Surrogate-model predictions

Q: What does ML-estimated DFT-HSE06 give for the Be_La-Va_La associate in rhombohedral LaAlO3 [#167] (remark: shallow levels aren't counted)?
A: The (-/2-) thermodynamic transition level above the valence band edge is 0.85 eV.

Q: What does estimated DFT-HSE06 give for the Cu_i-Hf_i associate in baddeleyite-type HfO2?
A: The complex binding energy (positive means attraction) for (Cu_i–Hf_i)^{-} from Cu_i^{-} + Hf_i^{0} is 1.21 eV.

Q: What does estimated DFT-HSE06 give for the P_Si-Sc_C associate in 3C-SiC?
A: The complex binding energy (positive means attraction) for Fermi level at the valence band maximum is 0.03 eV.

Task: estimate the estimated DFT-HSE06 result for the Te_Ge-C_i associate in diamond-cubic Ge (remark: shallow levels aren't counted).
Answer: (+/0) thermodynamic transition level above the valence band edge 0.47 eV

Q: What does ML-DFT-HSE06 give for the Be_Hf-N_i associate in monoclinic HfZrO4 [#7] (ordered alloy)?
A: The complex binding energy (positive means attraction) for (Be_Hf–N_i)^{3+} from Be_Hf^{0} + N_i^{3+} is 3.9 eV.

Task: estimate the ML-DFT-HSE06 result for the Na_Ga-P_As associate in zinc blende GaAs (remark: shallow levels aren't counted).
Answer: (0/-) thermodynamic transition level above the valence band edge 0.22 eV

Q: What does estimated DFT-HSE06 give for Te on Si's site next to interstitial Mn in diamond cubic Si [Fd-3m]?
A: The complex binding energy (positive means attraction) for neutral pair from neutral constituents is 0.8 eV.

Task: estimate the ML-predicted DFT-r2SCAN result for diffusion of oxygen-site tellurium via oxygen vacancies in tetragonal SnO (q=0).
Answer: migration barrier 2.31 eV

Q: What does ML-estimated DFT-HSE06 give for molybdenum interstitial migration in corundum Al2O3 (q=0)?
A: The migration barrier is 2.54 eV.

Q: What does surrogate DFT-HSE06 give for the In_Ga-Zn_Ga associate in zinc blende GaP?
A: The complex binding energy (positive means attraction) for Fermi level at the valence band maximum is 0.01 eV.

Task: estimate the ML-DFT-r2SCAN result for copper interstitial migration in anatase TiO2 (q=+3).
Answer: migration barrier 1.12 eV

Task: estimate the surrogate DFT-HSE06 result for the N_C-O_C associate in cubic diamond (C).
Answer: complex binding energy (positive means attraction) for Fermi level in the middle of the gap 2.95 eV

Q: What does ML-DFT-HSE06 give for Ga on Mg's site next to interstitial Li in MgO [Fm-3m]?
A: The complex binding energy (positive means attraction) for (Ga_Mg–Li_i)^{2+} from Ga_Mg^{+} + Li_i^{+} is -0.35 eV.

Task: estimate the surrogate DFT-HSE06 result for a vacancy of O next to interstitial K in bixbyite In2O3 [Ia-3].
Answer: complex binding energy (positive means attraction) for (Va_O–K_i)^{+} from Va_O^{+} + K_i^{+} + e⁻ -0.03 eV

Task: estimate the ML-estimated DFT-HSE06 result for the Nb_Hf-Va_Hf associate in hafnon (HfSiO4) (remark: shallow levels aren't counted).
Answer: (-/3-) thermodynamic transition level above the valence band edge 1.81 eV

Q: What does surrogate DFT-HSE06 give for the N_Sb-Sc_Ga associate in zinc blende GaSb [#216]?
A: The complex binding energy (positive means attraction) for (N_Sb–Sc_Ga)^{0} from N_Sb^{0} + Sc_Ga^{0} is 0.59 eV.

Task: estimate the estimated DFT-HSE06 result for the F_As-Ge_Al associate in zinc blende AlAs (remark: shallow levels aren't counted).
Answer: (2+/+) thermodynamic transition level above the valence band edge 0.31 eV

Q: What does ML-predicted DFT-HSE06 give for the Be_Ge-I_O associate in argutite (GeO2) (remark: shallow levels aren't counted)?
A: The (+/0) thermodynamic transition level above the valence band edge is 1.46 eV.

Task: estimate the ML-predicted DFT-HSE06 result for N on O's site next to interstitial Ni in wurtzite BeO [P63mc] (remark: shallow levels aren't counted).
Answer: (2+/+) thermodynamic transition level above the valence band edge 0.53 eV

Task: estimate the surrogate DFT-HSE06 result for the Nb_B-Zr_B associate in h-BN.
Answer: complex binding energy (positive means attraction) for (Nb_B–Zr_B)^{2+} from Nb_B^{+} + Zr_B^{+} 0.06 eV

Q: What does surrogate DFT-HSE06 give for the F_N-Ti_Ga associate in wurtzite GaN?
A: The complex binding energy (positive means attraction) for (F_N–Ti_Ga)^{2+} from F_N^{2+} + Ti_Ga^{0} is 0.3 eV.

Task: estimate the surrogate DFT-HSE06 result for the Ba_Ti-Sc_Ti associate in tetragonal SrTiO3.
Answer: complex binding energy (positive means attraction) for Fermi level in the middle of the gap -0.22 eV

Task: estimate the ML-predicted DFT-HSE06 result for Ga on Si's site next to P on N's site in beta-Si3N4 [P63/m].
Answer: complex binding energy (positive means attraction) for Fermi level in the middle of the gap 0.02 eV

Task: estimate the surrogate DFT-HSE06 result for the P_Si-Mn_i associate in zircon (ZrSiO4).
Answer: complex binding energy (positive means attraction) for (P_Si–Mn_i)^{4+} from P_Si^{+} + Mn_i^{3+} -0.99 eV

Task: estimate the ML-DFT-HSE06 result for the O_Ga-Y_Ga associate in β-Ga2O3.
Answer: complex binding energy (positive means attraction) for (O_Ga–Y_Ga)^{+} from O_Ga^{+} + Y_Ga^{0} 0.74 eV

Task: estimate the surrogate DFT-r2SCAN result for diffusion of tungsten-site selenium via tungsten vacancies in bcc W.
Answer: migration barrier 2.11 eV

Q: What does ML-DFT-HSE06 give for In on Zr's site next to interstitial Li in monoclinic ZrO2 [P21/c]?
A: The complex binding energy (positive means attraction) for (In_Zr–Li_i)^{+} from In_Zr^{0} + Li_i^{+} is 0.26 eV.

Task: estimate the estimated DFT-HSE06 result for the S_O-Va_O associate in C-type Sc2O3.
Answer: complex binding energy (positive means attraction) for Fermi level at the conduction band minimum 0.28 eV

Task: estimate the ML-DFT-HSE06 result for a defect pair of a tellurium-for-arsenic substitution and the vanadium interstitial in CuAu-type InGaAs2 (ordered alloy).
Answer: complex binding energy (positive means attraction) for neutral pair from neutral constituents -0.1 eV

Q: What does ML-predicted DFT-HSE06 give for the Ca_Sn-Ga_O associate in rutile SnO2 (remark: shallow levels aren't counted)?
A: The (+/-) thermodynamic transition level above the valence band edge is 2.74 eV.

Q: What does ML-estimated DFT-HSE06 give for Ga on Zn's site next to interstitial Be in zinc-blende ZnSe [F-43m] (remark: shallow levels aren't counted)?
A: The (3+/+) thermodynamic transition level above the valence band edge is 1.3 eV.

Task: estimate the ML-predicted DFT-HSE06 result for chromium interstitial migration in fluorite-type CaF2 (q=+3).
Answer: migration barrier 2.33 eV